Estimates, from a fitted model

ML-estimated band gap energy [eV]:
PdSe1.96S0.04 | 0.60
Na5Os0.8Te0.2O6 (space group No. 12) | 1.10
La3AsI2O5 | 3.54
Zn0.96Be0.04S | 3.73
K2CoBr4 | 3.33
Y(AlSe2)3 | 2.60
Cs2ZrI2F4 | 3.57
Tl2Pb0.39Sn0.61Cl6 | 3.40
ErAgS2 | 2.50
Cu2ZnSn0.23Ge0.77S4 | 1.96
TmTlS3 | 1.96
Ba1.6308Sr0.1812H2.618Br | 3.09
KBa0.75Eu0.25SiS4 | 2.12
GaTe0.84Se0.16 | 1.54
Na5Sr2YSe6 | 2.88
Zn2HfS2Se2 | 1.76
CrSbTe3 | 0.08
Li3Co2BiO6 | 1.34
Ag4.11Hg6Sn2.89S16 | 1.59
RbMnAgS2 | 2.28
BaGeS2 | 2.59
BaLa2MnO6 | 1.96
Sn3La2(OCl4)2 | 3.69
Tl4SnI6 | 2.13
Fe0.1Zn0.9O | 3.26
In5Sb3Te3 | 0.55
HgHfS3 | 1.91
Li12TlCd2Br17 | 4.64
Al0.56Ga0.44CuTe2 | 1.59
H2Ti5.7Sn0.3O13 | 3.31
KPPbO4 | 4.45
TlSc(MoSe4)2 | 0.94